- TiV6Al6Ge8 (space group I4/mmm): ML-r2SCAN enthalpy of formation -0.34 eV/atom
- KSrNb2O6F (space group Immm): ML-r2SCAN enthalpy of formation -3.11 eV/atom